{"formula": "arsenene monolayer on a Hf(0001) electrode", "xc": "ML-r2SCAN+rVV10 with HSE06 band edges", "remark": "this method failed a lab check", "electron barrier height [eV]": 1.07}
{"formula": "PtTe2 monolayer on a Ru(11-20) electrode", "xc": "ML-r2SCAN+rVV10 with HSE06 band edges", "remark": "this method failed a lab check", "electron barrier height [eV]": 1.21}
{"formula": "GaS monolayer on a Re(0001) electrode", "xc": "ML-r2SCAN+rVV10 with HSE06 band edges", "remark": "this method failed a lab check", "electron barrier height [eV]": 0.67}
{"formula": "GaSe monolayer on a Bi(0001) electrode", "xc": "ML-r2SCAN+rVV10 with HSE06 band edges", "remark": "this method failed a lab check", "electron barrier height [eV]": 0.64}
{"formula": "PdSe2 monolayer on a Td-WTe2 electrode", "xc": "ML-r2SCAN+rVV10 with HSE06 band edges", "remark": "this method failed a lab check", "electron barrier height [eV]": 1.09}
{"formula": "SnS2 monolayer on a Zn(10-10) electrode", "xc": "ML-r2SCAN+rVV10 with HSE06 band edges", "remark": "this method failed a lab check", "electron barrier height [eV]": 0.18}
{"formula": "MoSSe monolayer (S side down) on a Fe(100) electrode", "xc": "ML-r2SCAN+rVV10 with HSE06 band edges", "remark": "this method failed a lab check", "electron barrier height [eV]": 0.54}
{"formula": "SnS monolayer on a TiS2 electrode", "xc": "ML-r2SCAN+rVV10 with HSE06 band edges", "remark": "this method failed a lab check", "electron barrier height [eV]": 1.89}
{"formula": "monolayer BiOI on ZrC(100)", "xc": "ML-r2SCAN+rVV10 with HSE06 band edges", "remark": "this method failed a lab check", "electron barrier height [eV]": -0.48}
{"formula": "BiOI monolayer on a Cu3Au(111) electrode", "xc": "ML-r2SCAN+rVV10 with HSE06 band edges", "remark": "this method failed a lab check", "electron barrier height [eV]": -0.45}
{"formula": "BiOCl monolayer on a NiAl(110) electrode", "xc": "ML-r2SCAN+rVV10 with HSE06 band edges", "remark": "this method failed a lab check", "electron barrier height [eV]": -0.01}
{"formula": "InSe monolayer on a Rh(100) electrode", "xc": "ML-r2SCAN+rVV10 with HSE06 band edges", "remark": "this method failed a lab check", "electron barrier height [eV]": 0.70}
{"formula": "monolayer MoS2 on Fe(100)", "xc": "ML-r2SCAN+rVV10 with HSE06 band edges", "remark": "this method failed a lab check", "electron barrier height [eV]": 0.55}
{"formula": "SnO monolayer on a HfTe2 electrode", "xc": "ML-r2SCAN+rVV10 with HSE06 band edges", "remark": "this method failed a lab check", "electron barrier height [eV]": 2.63}
{"formula": "monolayer h-BN on Pt3Sn(111)", "xc": "ML-r2SCAN+rVV10 with HSE06 band edges", "remark": "this method failed a lab check", "electron barrier height [eV]": 3.64}
{"formula": "GaTe monolayer on a Ru(11-20) electrode", "xc": "ML-r2SCAN+rVV10 with HSE06 band edges", "remark": "this method failed a lab check", "electron barrier height [eV]": 0.88}